Machine-learning estimates, not calculations

According to ML-estimated HSE06, the S_O-V_O complex in alpha-Al2O3 has a binding energy (positive if they attract) (S_O(0) + v_O(0) → S_O–v_O(0)) of 0.42 eV.
At the ML-HSE06 level, a nearest-neighbor pair of interstitial fluorine and a bromine atom occupying an oxygen site in monoclinic HfO2 (P21/c) shows a reaction energy gain for Br_O(+1) + F_i(-1) → Br_O–F_i(0) of 0.8 eV.
At the ML-estimated hybrid DFT (HSE06) level, a defect pair of a vanadium interstitial and a H interstitial in A-type lanthanum oxide shows a binding energy (positive if they attract) (H_i(-1) + vanadium_i(+2) → H_i–vanadium_i(+1)) of 0.85 eV.
According to surrogate HSE06, the nearest-neighbour pair of a single Cl atom replacing N and a single S atom replacing N in α-GaN has an equilibrium binding energy at the valence band's top of -0.86 eV.
At the ML-predicted HSE06 level, N at an interstitial site and Cu occupying one Ga site on neighbouring sites in zinc-blende GaAs (F-43m) shows a neutral complex dissociation energy of 0.97 eV.
According to ML-estimated HSE06, the Ga-on-Zr substitution immediately neighbouring S occupying one O site in monoclinic ZrO2 has an energy gain upon Ga_Zr(-1) + S_O(+6) → Ga_Zr–S_O(+5) of 2.98 eV.
According to estimated HSE06, the Ti_Zr-Y_Zr complex in HfZrO4 (Pc) (an ordered alloy) has a neutral-state association energy of 0.26 eV.
According to ML-estimated HSE06, Se on Sb's site next to interstitial Cl in zinc-blende GaSb has a binding energy of the 0 complex of 0.54 eV.
At the estimated HSE06 level, a complex of substitutional indium on the copper sublattice and an extra, interstitial nickel atom in cuprite (Cu2O) shows a fixed-charge binding energy for In_Cu(0) + Ni_i(0) → In_Cu–Ni_i(0) of 0.13 eV.
At the ML-HSE06 level, Hf substituting for Sn paired with W on the Sn site in rutile SnO2 shows an energy lowering upon pairing, Hf_Sn(0) + W_Sn(0) → Hf_Sn–W_Sn(0) of 0.14 eV.
According to estimated hybrid DFT (HSE06), O on P's site next to interstitial vanadium (V, which isn't a vacancy) in zinc-blende InP (F-43m) has an E_bind (EF = Ev + Eg/2, > 0 is attractive) of 0.28 eV.
According to ML-HSE06, Ge on the Al site next to La at an Al site in 2H-AlN has a binding energy, neutral complex from neutral partners of 0.44 eV.
At the ML-predicted HSE06 level, the 1NN complex of H at an interstitial site with an extra Cu atom between lattice sites in wurtzite ZnO (P63mc) shows a complex binding energy for total charge +2 of -0.3 eV.
At the ML-predicted HSE06 level, a Mg_Ga substitution paired with antimony in place of one gallium atom in crystalline InGaZnO4, with Ga and Zn ordered in rows shows a charge-neutral pair binding energy of 3.39 eV.
According to ML-predicted HSE06, the nearest-neighbour pair of Ga substituting for Si and the Zn-on-Si substitution in α-quartz SiO2 has a binding energy of the -3 complex of -2.03 eV.
According to ML-estimated HSE06, sodium in place of one boron atom paired with an extra, interstitial lithium atom in cubic BN has a pair binding energy at total charge 0 of 2.16 eV.
According to ML-HSE06, the nearest-neighbour pair of P on the Te sublattice and the Sn-on-Zn substitution in zinc-blende ZnTe has a binding energy (positive if they attract) (P_Te(-1) + Sn_Zn(0) → P_Te–Sn_Zn(-1)) of 0.3 eV.
According to ML-HSE06, a single C atom replacing As and one Zr atom in place of a host Ga atom on neighbouring sites in In0.5Ga0.5As, with In and Ga in alternate (001) planes (the real alloy is mostly random) has a binding energy of the complex formed via C_As(-1) + Zr_Ga(+1) → C_As–Zr_Ga(0) of 0.52 eV.
At the ML-predicted HSE06 level, P on the Si sublattice and a vacancy on the C sublattice side by side in 4H-SiC shows a charge-neutral pair binding energy of 2.41 eV.
According to surrogate HSE06, a single N atom replacing O with the Br_O substitutional defect as its nearest neighbour in β-Ga2O3 has a binding energy with pair and constituents neutral of 2.31 eV.
At the ML-estimated HSE06 level, a complex of Ga-site Ba and vanadium in an interstitial position in zincblende gallium(III) phosphide (F-43m, cubic) shows a complex binding energy ((Ba(Ga)–vanadium(i))[-1] from Ba(Ga)[-1] + vanadium(i)[0], isolated defects minus complex) of 0.36 eV.
At the surrogate HSE06 level, Sn on Ge's site next to interstitial F in diamond-cubic Ge (Fd-3m) shows a binding energy evaluated at the conduction band's bottom of -0.01 eV.
According to estimated HSE06, interstitial Be beside a Cu_Si substitution in hafnon (HfSiO4) has a binding energy of the -3 complex of 0.84 eV.
According to estimated HSE06, Ag on Be's site next to Se on O's site in bromellite (BeO) has a binding energy with the Fermi level at mid-gap of 0.62 eV.